{"compound": "MnF2", "space_group": "Fm-3m", "system": "(111) surface, from the bulk band edges", "method": "ML-r²SCAN+U", "VBM depth below vacuum [eV]": 6.99}
{"compound": "Sr3AgSbO6", "space_group": "R-3c", "system": "(01-12) surface, from the bulk band edges", "method": "ML-HSE06", "VBM depth below vacuum [eV]": 4.72}
{"compound": "Rb₂NaBP₂(101) surface", "space_group": "C2/m", "system": "from the bulk band edges", "method": "ML-r²SCAN+rVV10", "VBM depth below vacuum [eV]": 3.30}
{"compound": "nickel orthotitanate(111) surface", "space_group": "Fd-3m", "system": "from the bulk band edges", "method": "ML-r²SCAN+U", "VBM depth below vacuum [eV]": 4.59}
{"compound": "SrIrSeO6", "space_group": "P312", "system": "(2-1-12) surface, from the bulk band edges", "method": "ML-HSE06", "VBM depth below vacuum [eV]": 6.19}
{"compound": "BFeO₃(10-11) surface", "space_group": "R-3c", "system": "from the bulk band edges", "method": "ML-HSE06", "VBM depth below vacuum [eV]": 8.85}
{"compound": "NaTlF4", "space_group": "P63mc", "system": "(20-21) surface, from the bulk band edges", "method": "ML-r²SCAN", "VBM depth below vacuum [eV]": 9.40}
{"compound": "Si₂(CN₂)N₂(10-2) surface", "space_group": "P2₁", "system": "from the bulk band edges", "method": "ML-r²SCAN+rVV10", "VBM depth below vacuum [eV]": 7.21}
{"compound": "Li₃AlGe₂PbO₉(0001) surface", "space_group": "R-3", "system": "from the bulk band edges", "method": "ML-HSE06", "VBM depth below vacuum [eV]": 7.61}
{"compound": "barium cobalt tantalum oxide (Ba₂CoTaO₆)", "space_group": "Fm-3m", "system": "(110) slab, from the bulk band edges", "method": "ML-r²SCAN+U", "VBM depth below vacuum [eV]": 6.55}
{"compound": "Cs₄Cd₂C₂Se₉S(20-1) surface", "space_group": "C2/m", "system": "from the bulk band edges", "method": "ML-HSE06", "VBM depth below vacuum [eV]": 4.81}
{"compound": "ZnSiO₂(101) surface", "space_group": "Ima2", "system": "from the bulk band edges", "method": "ML-HSE06", "VBM depth below vacuum [eV]": 5.42}
{"compound": "C₂₂H₁₉CuN₃O₅S(010) surface", "space_group": "P1", "system": "from the bulk band edges", "method": "ML-HSE06", "VBM depth below vacuum [eV]": 6.18}
{"compound": "NbSi4N7", "space_group": "F-43m", "system": "(110) surface, from the bulk band edges", "method": "ML-HSE06", "VBM depth below vacuum [eV]": 6.84}
{"compound": "strontium monoaluminate(010) surface", "space_group": "Ama2", "system": "from the bulk band edges", "method": "ML-HSE06", "VBM depth below vacuum [eV]": 7.17}
{"compound": "lithium magnesium gallium fluoride (LiMg₄GaF₁₂)", "space_group": "I4₁md", "system": "(112) slab, from the bulk band edges", "method": "ML-HSE06", "VBM depth below vacuum [eV]": 11.16}
{"compound": "calcium manganese vanadium fluoride (CaMn₂V₆F₃₆)", "space_group": "P-1", "system": "(10-1) slab, from the bulk band edges", "method": "ML-HSE06", "VBM depth below vacuum [eV]": 9.29}
{"compound": "strontium molybdenum oxide (Sr₃MoO₆)", "space_group": "R-3", "system": "(01-12) slab, from the bulk band edges", "method": "ML-r²SCAN", "VBM depth below vacuum [eV]": 4.52}
{"compound": "alumotantite (aluminum orthotantalate)", "system": "(001) slab, from the bulk band edges", "method": "ML-HSE06", "VBM depth below vacuum [eV]": 9.06}
{"compound": "BaLa₂ZnTeSe₄(001) surface", "space_group": "I4/mcm", "system": "from the bulk band edges", "method": "ML-r²SCAN+rVV10", "VBM depth below vacuum [eV]": 4.58}
{"compound": "AgScTe2", "space_group": "P-421m", "system": "(301) surface, from the bulk band edges", "method": "ML-r²SCAN+rVV10", "VBM depth below vacuum [eV]": 5.06}
{"compound": "Na₂ZnSiS₄(110) surface", "space_group": "I-4", "system": "from the bulk band edges", "method": "ML-HSE06", "VBM depth below vacuum [eV]": 6.45}
{"compound": "CaZrSiO5", "space_group": "C2/c", "system": "(111) surface, from the bulk band edges", "method": "ML-HSE06", "VBM depth below vacuum [eV]": 7.95}
{"compound": "Zn₂OS(101) surface", "space_group": "I-42d", "system": "from the bulk band edges", "method": "ML-HSE06", "VBM depth below vacuum [eV]": 6.86}